formula	space group	system	method	remark	result
Mn2P2Se6	P21/c, monoclinic	(100) facet, from the bulk band edges	ML-DFT (r2SCAN)	-	ionisation energy 5.69 eV
Fe2AlB2	P2/m	neutral B vacancy, B-rich	ML-DFT (r2SCAN)	-	defect formation energy 0.85 eV
GaCsP	P42/mcm, tetragonal	-	ML-DFT (r2SCAN)	-	shear elastic modulus 7.9 GPa
Rb4KCsSb2Se8	Pmn21, orthorhombic	-	ML-r2SCAN+rVV10	-	shear elastic modulus 7.0 GPa
In0.375Al0.375Ga0.25As/In0.4375Al0.0625Ga0.5As0.875Sb0.125 on GaAs0.3125Sb0.6875(110)	-	-	ML-HSE06 + SOC	this method failed a lab check	band offset CBM(second layer) − CBM(first layer) -0.20 eV
TaTi3Hf3CoO16	P1, triclinic	-	ML-r2SCAN+rVV10	-	electron band mass 10.3 mₑ
AgSbCl6	C2/m	(201) surface, from the bulk band edges	ML-hybrid DFT (HSE06)	-	ionisation energy 7.75 eV
K2IrO6H6	P-1, triclinic	-	ML-hybrid DFT (HSE06)	-	predicted bandgap energy 2.01 eV
InxGa1−xAs (x = 0.875)–GaAs heterointerface (substrate: GaSb(001))	-	-	ML-HSE06 + SOC	this method failed a lab check	band offset CBM(second layer) − CBM(first layer) 0.20 eV
Al0.25Ga0.75N/Mg0.25Cd0.25Zn0.5O on ZnO(0001)	-	-	ML-HSE06 + SOC	this method failed a lab check	band offset VBM(first layer) − VBM(second layer) 0.00 eV
hexagonal InN(11-20)/orthorhombic Ca3GeO(001) heterojunction	-	-	ML-r2SCAN+rVV10 with HSE06 band edges	-	band offset VBM(film) − VBM(substrate) -1.74 eV
MnZnP4S8	Cm, monoclinic	-	ML-r2SCAN+rVV10 and PBEsol+U	-	static relative permittivity 10.1
amorphous SiO2/HfO2 with an oxide layer of 75% Pa and 25% Sm	-	-	ML-DFT (r2SCAN)	a learned potential made the glass; this method failed a lab check; the HfO2 is largely crystalline	ΔVth -0.199 V
AuCaCl2F2	I-43m, cubic	-	ML-r2SCAN+rVV10	without LO-TO splitting	top zone-centre optical mode 400 cm⁻¹
Ta5Zr	Cmmm, orthorhombic	-	ML-DFT (r2SCAN)	-	predicted bandgap energy 0.00 eV
Hg3Pd5	Cmmm, orthorhombic	(221) facet	ML-RPBE	-	CO adsorption energy using the revised PBE functional of Hammer, Hansen and Nørskov -1.44 eV